Approximate values: calculated results with some random noise added.

Property: E_mig within the (0 0 1) plane; system: S migration by the interstitial mechanism in SiC (P63mc, 4H, charge +2, unpaired electrons: 2) (remark: The search reached its limit of time before it had tried every likely hop, so a lower path is likelier than usual; In r2SCAN, with 0 unpaired electrons, a form that isn't compact lies up to 1.0 eV below the one that the barrier counts from; In r2SCAN, in the spin of this record, a form with the displaced host atom further from the guest, or the host further rearranged, lies up to 0.4 eV below the lowest compact form; If the spin changes on the way, to 0 unpaired electrons, the barrier in r2SCAN could be as low as 2.37 eV; If the spin changes on the way, to 0 unpaired electrons, the barrier in HSE06 could be as low as 2.30 eV); approximate HSE06 hybrid DFT value: about 2.41 eV.
The migration barrier along [0 0 1] that approximate HSE06 hybrid DFT assigns to Co migration by the interstitial mechanism in SnO2 (P42/mnm, rutile, charge +2, unpaired electrons: 3) is about 0.12 eV.
Density functional theory with approximate HSE06 hybrid DFT puts the migration barrier for 3D diffusion for Mn migration by the interstitial mechanism in Sc2O3 (Ia-3, bixbyite, charge +3, unpaired electrons: 4) at about 0.9 eV.
In the approximate r2SCAN meta-GGA description of interstitial Cu (Cu(i)) diffusion in bixbyite Y2O3 (No. 206, q=+1) (remark: The test that the top is a first-order saddle didn't settle), the migration barrier for 3D diffusion is about 1.25 eV.
According to approximate HSE06 hybrid DFT, the migration barrier for 3D diffusion for diffusion of Si-site Sb via Si vacancies in 3C-SiC (No. 216, q=0, unpaired electrons: 1) equals 4.7 eV.
